Q: What does ML-r2SCAN with spin–orbit coupling give for TiO(SO₄) (Pnma, no. 62)?
A: The spin-splitting strength α in the conduction band is 0.0000 eV Å.

Q: What does ML-r2SCAN with spin–orbit coupling give for PbRa₃Br₈ (R-3m, no. 166)?
A: The spin-splitting strength α in the conduction band is 0.0000 eV Å.